Rough figures, taken from calculations and perturbed at random.

The barrier height for electrons going from YInO3 to BaTiO3 for the YInO3–BaTiO3 heterointerface, (001) orientation, at the in-plane lattice constant of LaScO3 (remark: this method failed a lab check: barrier for electrons), according to approximate dielectric-dependent hybrid + spin-orbit coupling, is about -1.43 eV.
Here the barrier height for electrons going from Al0.75Ga0.25As0.1875Sb0.8125 to InAs for the Al0.75Ga0.25As0.1875Sb0.8125–InAs heterointerface, (001) orientation, at the in-plane lattice constant of AlP0.125Sb0.875 is given by approximate HSE06 + spin-orbit coupling as -1.03 eV.
Note on the InP0.9375As0.0625–Ga0.25In0.75P heterointerface, (001) orientation, at the in-plane lattice constant of InP: barrier height for electrons going from InAs0.0625P0.9375 to In0.75Ga0.25P with approximate HSE06 + spin-orbit coupling is about 0.5 eV.
Approximate dielectric-dependent hybrid + spin-orbit coupling | the β-Ga1.5Al0.5O3–β-Al0.25In0.25Ga1.5O3 heterointerface, (010) orientation, at the in-plane lattice constant of β-Al0.5Ga1.5O3 | barrier height for electrons going from β-Al0.5Ga1.5O3 to β-Al0.25In0.25Ga1.5O3 | about -0.30 eV
Next is Al0.875Ga0.125As0.1875P0.8125/GaP on AlP(001), where approximate HSE06 + spin-orbit coupling puts the barrier height for electrons going from Al0.875Ga0.125As0.1875P0.8125 to GaP at about 0.38 eV.
We report the approximate HSE06 + spin-orbit coupling barrier height for electrons going from AlAs0.875P0.125 to Al0.5625Ga0.4375As0.875P0.125 for the AlP0.125As0.875–Al0.5625Ga0.4375As0.875P0.125 heterointerface, (001) orientation, at the in-plane lattice constant of GaAs as about 0.37 eV.
Next is AlAs/GaAs0.8125Sb0.1875 on In0.625Al0.375P(001), where approximate HSE06 + spin-orbit coupling puts the barrier height for electrons going from AlAs to GaAs0.8125Sb0.1875 at -0.44 eV.
If approximate HSE06 + spin-orbit coupling is used for the AlSb0.25As0.75–GaSb0.125As0.875 heterointerface, (001) orientation, at the in-plane lattice constant of GaAs, the resulting barrier height for electrons going from AlAs0.75Sb0.25 to GaAs0.875Sb0.125 is about -0.3 eV.
For reference, the approximate HSE06 + spin-orbit coupling barrier height for electrons going from In0.375Al0.625P to Al0.9375Ga0.0625As0.625P0.375 for the Al0.625In0.375P–Al0.9375Ga0.0625As0.625P0.375 heterointerface, (001) orientation, at the in-plane lattice constant of In0.125Ga0.875P is -0.10 eV.
In the approximate HSE06 + spin-orbit coupling description of the Ga0.375Al0.625P–Al0.9375Ga0.0625As0.25P0.75 heterointerface, (001) orientation, at the in-plane lattice constant of Al0.875Ga0.125P, the barrier height for electrons going from Al0.625Ga0.375P to Al0.9375Ga0.0625As0.25P0.75 is -0.23 eV.
We report the approximate HSE06 + spin-orbit coupling barrier height for electrons going from In0.6875Ga0.3125As0.375P0.625 to InP for In0.6875Ga0.3125As0.375P0.625/InP on InP(001) as about -0.04 eV.
Here the barrier height for electrons going from In0.1875Al0.8125As0.8125P0.1875 to In0.875Ga0.125P for the In0.1875Al0.8125As0.8125P0.1875–Ga0.125In0.875P heterointerface, (001) orientation, at the in-plane lattice constant of In0.375Ga0.625As is given by approximate HSE06 + spin-orbit coupling as about -0.25 eV.
Within approximate HSE06 + spin-orbit coupling, the barrier height for electrons going from Al0.625Ga0.375As0.875P0.125 to GaAs0.3125P0.4375Sb0.25 for Al0.625Ga0.375As0.875P0.125/GaAs0.3125P0.4375Sb0.25 on GaAs(001) comes to 0.16 eV.
Going by approximate HSE06 + spin-orbit coupling, the barrier height for electrons going from In0.75Al0.25P to In0.875Al0.125As for In0.75Al0.25P/In0.875Al0.125As on InP(001) should be about -0.45 eV.
For the barrier height for electrons going from Si to Si0.46875Ge0.53125 of the Si–Ge0.53125Si0.46875 heterointerface, (001) orientation, at the in-plane lattice constant of Si, approximate HSE06 + spin-orbit coupling yields about 0.0 eV.
